Estimated by a model fitted to DFT

{"compound": "θ-Al2O3", "system": "single Ca atom replacing Al as a nearest neighbour of the Nb_Al substitutional defect", "method": "estimated HSE06", "remark": "shallow levels aren't counted", "thermodynamic 0/-1 level above the valence band [eV]": 4.84}
{"compound": "wurtzite GaN", "space_group": "P63mc", "system": "Ga_N-Cu_i complex", "method": "ML-predicted HSE06", "remark": "shallow levels aren't counted", "0/-1 ionization level above the VBM [eV]": 2.41}
{"compound": "monoclinic HfO2", "system": "complex of a Co_i interstitial and a Na_i interstitial", "method": "ML-estimated HSE06", "remark": "shallow levels aren't counted", "ε(0/-2) above the valence band maximum [eV]": 5.64}
{"compound": "bulk hexagonal BN", "system": "Y occupying one B site directly beside an extra F atom between lattice sites", "method": "ML-predicted HSE06", "remark": "shallow levels aren't counted", "E(0/-1) − E_VBM [eV]": 2}